Surrogate-model predictions

Ca(001) bonded to Si-terminated caesium chloride-type RuSi(111) | ML-r2SCAN+rVV10 (remark: this method has passed no lab check, and failed one on pairs that react) | work of separation 2.86 J/m²
RbN3(001) [I4/mcm] grown on SrTiO3(100) [Pm-3m] | ML-r2SCAN+rVV10 | work of separation 0.6 J/m²
Li3P(10-10) [P63/mmc] grown on Y3TaO7(110) [C2221] | ML-r2SCAN+rVV10 | work of separation 1 J/m²
K(110) bonded to TaN(10−11) (ε-TaN type) | ML-r2SCAN+rVV10 (remark: this method has passed no lab check, and failed one on pairs that react) | work of separation 1.14 J/m²
Ni3B(010) [Pnma] grown on SiC(110) [F-43m] | ML-r2SCAN+rVV10 (remark: this method failed a lab check: work of separation) | work of separation 4.51 J/m²
MgSb2O6(100) [P42/mnm] grown on BeAl2O4(010) [Pnma] | ML-r2SCAN+rVV10 | work of separation 1.38 J/m²
Ni2Si(100) [Pnma] grown on SrBr2(100) [P4/n] | ML-r2SCAN+rVV10 (remark: this method failed a lab check: work of separation) | work of separation 0.94 J/m²
Ra(110) [Im-3m] grown on Ni3Sn4(001) [C2/m] | ML-r2SCAN+rVV10 | work of separation 1.49 J/m²
CsPbCl3(110) [Pm-3m] grown on CaH2(011) [Pnma] | ML-r2SCAN+rVV10 | work of separation 0.67 J/m²
Co2FeAl(100) [Fm-3m] grown on FePt(001) [P4/mmm] | ML-r2SCAN+rVV10 | work of separation 5.89 J/m²
Ti2GaC(0001) [P63/mmc] grown on WO3(001) [P4/nmm] | ML-r2SCAN+rVV10 (remark: this method failed a lab check: work of separation) | work of separation 3.3 J/m²
RuAl2(101) [Fddd] grown on TlAgTe(100) [Pnma] | ML-r2SCAN+rVV10 | work of separation 1.15 J/m²
AcH2(111) [Fm-3m] grown on NiAl(111) [Pm-3m] | ML-r2SCAN+rVV10 | work of separation 2.91 J/m²
Hf5Ge3(10-10) [P63/mcm] grown on PrPt2(110) [Fd-3m] | ML-r2SCAN+rVV10 | work of separation 4.25 J/m²
Pm-3m AuZn(110) on P-3m1 ZrTe2(0001) | ML-r2SCAN+rVV10 | work of separation 0.62 J/m²
P63/mmc Ru(0001) on P213 OsSi(100) | ML-r2SCAN+rVV10 (remark: this method failed a lab check: work of separation) | work of separation 4.94 J/m²
ThNi2(10-10) [P6/mmm] grown on HfB2(0001) [P6/mmm] | ML-r2SCAN+rVV10 | work of separation 5.33 J/m²
Fe(110) [Im-3m] grown on WP2(021) [Cmc21] | ML-r2SCAN+rVV10 | work of separation 3.57 J/m²
P4/nmm TaMoN(001) on Fm-3m Co2FeAl(111) | ML-r2SCAN+rVV10 | work of separation 2.48 J/m²
Pt2Si(112) [I4/mmm] grown on W2B(211) [I4/mcm] | ML-r2SCAN+rVV10 | work of separation 3.9 J/m²
Pnnm RuAs2(010) on F-43m BP(110) | ML-r2SCAN+rVV10 | work of separation 1.62 J/m²
Ti(0001) bonded to B-terminated aluminium diboride-type YB2(0001) | ML-r2SCAN+rVV10 (remark: this method has passed no lab check, and failed one on pairs that react) | work of separation 6.97 J/m²
Ag(111) [Fm-3m] grown on BiVO4(11-1) [C2/c] | ML-r2SCAN+rVV10 (remark: this method failed a lab check: work of separation) | work of separation 0.7 J/m²
BaSnO3(100) [Pm-3m] grown on CoO(100) [Fm-3m] | ML-r2SCAN+rVV10 | work of separation 2.73 J/m²